orthorhombic Th12Se4S7F in #64 by ML-r2SCAN+rVV10 -> lowest unscreened intraband plasma energy over electric-field directions 1.86 eV
orthorhombic Ca3La3Sn12Pt4Rh2 in #38 by ML-r2SCAN -> lowest unscreened intraband plasma energy over electric-field directions 2.00 eV
monoclinic Pd6RhGe2 in #12 by ML-r2SCAN -> lowest unscreened intraband plasma energy over electric-field directions 3.55 eV
ScPtCuNb2 in I-4m2 by ML-r2SCAN -> lowest unscreened intraband plasma energy over electric-field directions 3.17 eV
orthorhombic Nb6Al5Co in #71 by ML-r2SCAN -> lowest unscreened intraband plasma energy over electric-field directions 2.79 eV
tetragonal Mg7Ir9Ru4 in #83 by ML-r2SCAN -> lowest unscreened intraband plasma energy over electric-field directions 2.57 eV
orthorhombic Sr6YSc4Sn8N in #51 by ML-r2SCAN -> lowest unscreened intraband plasma energy over electric-field directions 0.82 eV
tetragonal YLa2Ir in #105 by ML-r2SCAN -> lowest unscreened intraband plasma energy over electric-field directions 2.22 eV